Values estimated by a neural network for known or invented materials (not first-principles results):

[ML-hybrid DFT (HSE06)] Ba₅Lu₃O₁₂(O₂) [P6₃/m, hexagonal]: estimated electronic band gap = 0.5 eV
[ML-hybrid DFT (HSE06)] SrAl2As2O7 [R-3c]: estimated electronic band gap = 5.7 eV